Approximate values from a learned model for known or invented materials (not first-principles results)

compound  space group  system  method  remark  result
SrMoO₄(112) (scheelite type) with an Ag(001) overlayer  -  -  ML-r2SCAN+rVV10  this method failed a lab check  adhesion work (no more than twice the surface energy of the metal) 0.58 J/m^2
NaCu₂TlF₈  No. 97  -  ML-r2SCAN shifted to the HSE06 gap  -  direct optical absorption onset E_onset at 10 μm⁻¹ 4.99 eV
CaLaAl  P63/mmc  -  ML-r2SCAN  -  R at λ = 550 nm 57.7 %
γ-manganese tetraphosphide  -  Se(P) center, in the growth that favours it most  ML-r2SCAN with HSE06 band edges  further charges may be stable  charge-state -1 formation energy (EF at the VB maximum) 3.33 eV
CrSnON  No. 26  -  ML-r2SCAN  -  total magnon bandwidth W_mag 212 meV
Ag₃Rh₂PtAl₃  No. 189  -  ML-r2SCAN  -  imaginary part of the interband dielectric function at 1.5 eV 18.5
KCu₂As₂O  No. 140  -  ML-r2SCAN  -  max. atomic moment 0.157 μ_B
amorphous Te₇₁Ge₁₇Se₁₂  -  -  ML-r2SCAN+rVV10  a learned potential made the glass  average distance between bonded atoms 2.674 Å
Cu₃TaO₇ (0 0 1)  No. 2  from the bulk band edges  ML-HSE06  -  CBM depth below vacuum 6.34 eV
MnScTiO5  Cmc21  -  ML-r2SCAN+U  -  density 4.03 g cm⁻³
LaPdIn₄  No. 63  -  ML-r2SCAN+rVV10  -  E 87 GPa
amorphous GeO₂-HfO₂ (molar ratio 89:11)  -  -  ML-r2SCAN+rVV10  a learned potential made the glass  average cation coordination number 4.28
Sr₂Y₆Mg₁₆Al₁₀Ga  No. 38  -  ML-r2SCAN  -  Debye temperature θD 396 K
Na₈Co₃O₈  No. 115  -  ML-r2SCAN  -  density 3.12 g cm⁻³
Sr2In2O5  I4/mmm  -  ML-r2SCAN  -  cohesive energy 4.80 eV atom⁻¹
Zr₅Ru  No. 12  -  ML-r2SCAN  -  imaginary part of the interband dielectric function at 1.25 eV 31.6